Estimated by a model fitted to DFT

tetragonal zirconia, interstitial Pd (Pd_{i}) diffusion, charge state 0 | ML-estimated DFT-HSE06 | migration barrier: 1.38 eV
monoclinic hafnium oxide, S–I complex (S_{O}–I_{O}) | ML-DFT-HSE06 (remark: shallow levels aren't counted) | charge-state transition level (5+/7+) referenced to the VBM: 0.66 eV
zinc-blende gallium phosphide (F-43m), Li–C complex (Li_{i}–C_{P}) | ML-estimated DFT-HSE06 | binding energy E_b for Fermi level at the conduction band minimum (> 0 is attractive): 0.48 eV
diamond cubic silicon (Fd-3m), Na–Bi complex (Na_{i}–Bi_{Si}) | ML-DFT-HSE06 | binding energy E_b for (Bi_{Si}-Na_{i})^0 from Bi_{Si}^0 + Na_{i}^+ + e⁻ (> 0 is attractive): 0.18 eV
4H-silicon carbide, P–Au complex (P_{Si}–Au_{C}) | ML-predicted DFT-HSE06 | binding energy E_b for (Au_{C}-P_{Si})^2- from Au_{C}^3- + P_{Si}^+ (> 0 is attractive): 2.3 eV
bixbyite In2O3 (Ia-3), Ga on O's site next to interstitial F | ML-predicted DFT-HSE06 | binding energy E_b for neutral pair from neutral constituents (> 0 is attractive): 2.36 eV
antiferrodistortive strontium titanate, H–Cl complex (H_{i}–Cl_{i}) | ML-estimated DFT-HSE06 | binding energy E_b for (Cl_{i}-H_{i})^0 from Cl_{i}^- + H_{i}^+ (> 0 is attractive): 0.24 eV
zircon-type hafnium silicate, interstitial W (W_{i}) diffusion, charge state +1 | ML-predicted DFT-r2SCAN | migration barrier: 0.85 eV
2H-aluminum nitride, W–Mn complex (W_{Al}–Mn_{Al}) | surrogate DFT-HSE06 (remark: shallow levels aren't counted) | charge-state transition level (+/2+) referenced to the VBM: 1.87 eV
theta-alumina, Ti–Fe complex (Ti_{Al}–Fe_{Al}) | ML-DFT-HSE06 (remark: shallow levels aren't counted) | charge-state transition level (+/2+) referenced to the VBM: 0.27 eV
wurtzite gallium nitride, vacancy–Li complex (Va_{Ga}–Li_{Ga}) | ML-estimated DFT-HSE06 (remark: shallow levels aren't counted) | charge-state transition level (3-/2-) referenced to the VBM: 2.37 eV
2H-tungsten diselenide, Se–Li complex (Se_{i}–Li_{W}) | estimated DFT-HSE06 (remark: shallow levels aren't counted) | charge-state transition level (2-/-) referenced to the VBM: 0.96 eV
zinc-blende GaAs (F-43m), Ca on Ga's site next to a vacancy of Ga | ML-predicted DFT-HSE06 | binding energy E_b for (Ca_{Ga}-Va_{Ga})^2- from Ca_{Ga}^- + Va_{Ga}^- (> 0 is attractive): 0.31 eV
cubic scandium oxide (Ia-3), vacancy–Hf complex (Va_{O}–Hf_{Sc}) | surrogate DFT-HSE06 | binding energy E_b for (Hf_{Sc}-Va_{O})^2- from Hf_{Sc}^- + Va_{O}^- (> 0 is attractive): 0.37 eV
HfZrO4 (Pc), Cu on Hf's site next to Mg on Hf's site, an ordered alloy | ML-estimated DFT-HSE06 | binding energy E_b for (Cu_{Hf}-Mg_{Hf})^3- from Cu_{Hf}^- + Mg_{Hf}^2- (> 0 is attractive): 0.34 eV
bulk 2H-tungsten disulfide, interstitial Li (Li_{i}) diffusion, charge state +1 | ML-predicted DFT-HSE06 | migration barrier: 0.53 eV
wurtzite ZnO (P63mc), C on O's site next to interstitial Mn | surrogate DFT-HSE06 | binding energy E_b for (C_{O}-Mn_{i})^0 from C_{O}^- + Mn_{i}^+ (> 0 is attractive): 1.86 eV
hexagonal lanthanum oxide, Cr–C complex (Cr_{i}–C_{La}) | estimated DFT-HSE06 (remark: shallow levels aren't counted) | charge-state transition level (3+/4+) referenced to the VBM: 1.68 eV
beta-Ga2O3 (C2/m), N on O's site next to interstitial Cr | estimated DFT-HSE06 (remark: shallow levels aren't counted) | charge-state transition level (0/+) referenced to the VBM: 3.53 eV
anatase titanium dioxide, Ni–Na complex (Ni_{i}–Na_{i}) | surrogate DFT-HSE06 (remark: shallow levels aren't counted) | charge-state transition level (2+/3+) referenced to the VBM: 2.36 eV
hexagonal germanium dioxide, Mn–vacancy complex (Mn_{i}–Va_{O}) | ML-DFT-HSE06 (remark: shallow levels aren't counted) | acceptor ionization energy (-/0): 5.16 eV